Formula  Space group  System  Functional  Remark  IP [eV]
HfSi (hafnium monosilicide)  No. 216  (110)-oriented surface, from the bulk band edges  ML-DFT (r2SCAN)  -  4.84
C15H14F2N2Si(10-1) surface  No. 2  from the bulk band edges  ML-r²SCAN+rVV10  -  5.30
Cs2ScTiO3N  P21/m  (100) surface, from the bulk band edges  ML-DFT (r2SCAN)  -  2.45
O6 S1 Sc2(310) surface  No. 15  from the bulk band edges  ML-DFT (r2SCAN)  -  7.75
Cs2CrO4 (dicesium chromate)  No. 62  (010)-oriented surface, from the bulk band edges  ML-hybrid DFT (HSE06)  -  7.24
I1 In1 O6 Pb1(0001) surface  No. 149  from the bulk band edges  ML-DFT (r2SCAN)  -  5.55
Ba2CoO4  Pnma  (001) surface, from the bulk band edges  ML-hybrid DFT (HSE06)  -  4.76
I3 P1 Sr3(310) surface  No. 214  from the bulk band edges  ML-r²SCAN+rVV10  -  4.62
SrMn2As2  Pnma  (121) surface, from the bulk band edges  ML-r²SCAN+rVV10  -  4.01
O2 Sc2 Se1(103) surface  No. 139  from the bulk band edges  ML-hybrid DFT (HSE06)  -  5.15
Li5 P3 Ti1(112) surface  No. 15  from the bulk band edges  ML-hybrid DFT (HSE06)  -  4.14
ordered Ba0.8Ca0.2TiO3(100) surface  No. 123  from the bulk band edges  ML-r²SCAN+U  -  5.42
Al7 Bi1 In24 P32(110) surface  No. 215  from the bulk band edges  ML-hybrid DFT (HSE06)  -  5.40
H6 O10 S1 Ti2(11-1) surface  No. 15  from the bulk band edges  ML-hybrid DFT (HSE06)  -  8.68
ordered PbBr0.5Cl1.5(10-13) surface  No. 156  from the bulk band edges  ML-r²SCAN+rVV10  -  7.07
Bi2 S5 Zr1(110) surface  No. 36  from the bulk band edges  ML-DFT (r2SCAN)  -  5.77
C7H9Br4Hg2NAl(-111) surface  No. 2  from the bulk band edges  ML-r²SCAN+rVV10  -  6.79
Ge1 P4 Si2(100) surface  No. 12  from the bulk band edges  ML-hybrid DFT (HSE06)  -  5.44
Br4 Co1 Tl2(001) surface  No. 11  from the bulk band edges  ML-hybrid DFT (HSE06)  -  6.61
Hg1 Mg2 Te3(010) surface  No. 9  from the bulk band edges  ML-hybrid DFT (HSE06)  -  6.07
O6 Ra2 Sb1 Tb1(11-3) surface  No. 14  from the bulk band edges  ML-DFT (r2SCAN)  4f levels left out  5.85
Rb2PbMo2O8  R-3m  (11-23) surface, from the bulk band edges  ML-hybrid DFT (HSE06)  -  7.01
BaSbO2At  Cmcm  (110) surface, from the bulk band edges  ML-hybrid DFT (HSE06)  -  5.07
Mg1 O6 Pt3(110) surface  No. 65  from the bulk band edges  ML-DFT (r2SCAN)  -  5.06